Rough figures, taken from calculations and perturbed at random

ZnTe (F-43m), N on Te's site next to a vacancy of Te
functional: approximate hybrid DFT (HSE06)
remark: N_Te–v_Te can rearrange into a lower defect; v_Te can rearrange into a lower defect
binding energy (positive if they attract) (between neutral defects): 0.81 eV